Estimated by a model fitted to DFT

{"compound": "Fm-3m Rb2O(110) on P3121 GaPO4(10-12)", "method": "surrogate r2SCAN+rVV10", "work of separation [J/m²]": 1.03}